# Estimates from a network trained on simulations for known or invented materials (not simulated directly)

Formula & Symmetry & System & Method & Remark & Result \\
\hline
amorphous SiO2/HfO2 with a mixed-oxide dipole layer (75% Gd, 25% Ba) & - & - & ML-DFT-r2SCAN & a learned potential made the glass; this method failed a lab check; the HfO2 is largely crystalline & Vth change -0.75 V \\
Ba0.6Zr0.4O1.02N0.25/GaN & - & - & ML-r2SCAN with hybrid band edges & a learned potential made the glass; this method failed a lab check & conduction band offset (Ba0.6Zr0.4O1.02N0.25 relative to GaN) 1.1 eV \\
CuPN2 (100) on t-HfO2 (001) & - & - & ML-r2SCAN+rVV10 with HSE06 band edges & - & valence band step from HfO2 to CuPN2 2.8 eV \\
orthorhombic CrHgO6Pu & Pmmn & - & ML-DFT-r2SCAN & - & effective hole mass 3 m₀ \\
orthorhombic MoO8Pr2Zr & Cmmm & (010) surface, from the bulk band edges & ML-DFT-HSE06 & 4f levels left out & valence band maximum below the vacuum level 7.5 eV \\
CuPaS3 & Cmcm & - & ML-DFT-r2SCAN & - & high-frequency dielectric constant 13 \\
rhombohedral Ba2PaS6Sc & R3 & - & ML-DFT-HSE06 & - & estimated energy gap 2.9 eV \\
monoclinic Al2Se3 & Cc & beryllium incorporated on the aluminum sublattice (Be_Al) & ML-r2SCAN with HSE06 band edges & further charges may be stable & transition level ε(−1/0) measured from the VBM 0.7 eV \\
rhombohedral AlCGeTl & R-3m & - & ML-DFT-r2SCAN & - & ρ(300 K) 21 μΩ cm \\
Ge (100)–Cu3Se2 interface & - & - & ML-DFT-r2SCAN & - & areal energy density of the interface 0.4 J/m² \\
interface of In0.125Al0.875P with In0.3125Ga0.6875As0.3125P0.6875, coherently strained to (001)-oriented GaAs & - & - & ML-HSE06 + spin-orbit coupling & this method failed a lab check & conduction band step from In0.125Al0.875P to In0.3125Ga0.6875As0.3125P0.6875 0.3 eV \\
Al0.1875Ga0.8125As/AlAs0.125Sb0.875 on GaSb(001) & - & - & ML-HSE06 + spin-orbit coupling & this method failed a lab check & conduction band step from Al0.1875Ga0.8125As to AlAs0.125Sb0.875 1.0 eV \\
LaAlO3 (11−20)/Bi (0001) interface & - & - & ML-r2SCAN+rVV10 & this method failed a lab check & work of separation W_sep 0.4 J/m² \\
monoclinic CaS2Se2SnSr2 & Cm & - & ML-r2SCAN+rVV10 & - & conduction-band effective mass 0.3 m₀ \\
BiCuIn2Se6 & C2/c & - & ML-HSE06+D3 & - & estimated energy gap 0.7 eV \\
SiGe (100)–HfC interface & - & - & ML-r2SCAN with HSE06 band edges & this method failed a lab check & n-type barrier height 0.6 eV \\
monoclinic F6Ge2Sr & C2/c & interchange of one F atom and one Sr atom, charge: 0 & ML-DFT-r2SCAN & - & swap energy ΔE_swap for two nearby atoms 3.1 eV \\
cubic Cu6EuIO8 & Fm-3m & - & ML-DFT-r2SCAN & - & estimated energy gap 0.0 eV \\
InSe (0001) [P6_3/mmc] deposited on Y2Ge2O7 (100) & - & - & ML-r2SCAN+rVV10 & this method failed a lab check & work of separation W_sep 0.3 J/m² \\
monoclinic AgLi2N2O13Ti3 & C2/m & - & ML-HSE06 with spin-orbit coupling where it matters, over all directions & - & conduction-band effective mass 4 m₀ \\
tetragonal AgAlCd2O4 & I-42m & - & ML-DFT-r2SCAN & - & conduction-band effective mass 0.24 m₀ \\
rhombohedral Ru7SbTi6 & R-3 & - & ML-DFT-r2SCAN & - & bulk modulus B 230 GPa \\
Nd2HAsO2 & Cm & - & ML-r2SCAN+D4 & - & bulk modulus B 83 GPa \\
InGaAs2 (001)–YIr interface & - & - & ML-DFT-r2SCAN & - & areal energy density of the interface -0.3 J/m² \\